Surrogate-model predictions for possibly hypothetical materials.

compound & case & theory & remark & result \\
\hline
amorphous Si$_{0.81}$Al$_{0.11}$B$_{0.08}$O$_{0.8}$N$_{0.74}$ & - & ML-r²SCAN with HSE06's shift & a learned potential made the glass; this method failed a lab check & estimated optical band gap (Tauc) 5.2 eV \\
face-centered cubic strontium & Pt as a dilute alloying solute & ML-r²SCAN & - & enthalpy of dissolution of the solute from its elemental form -1.1 eV \\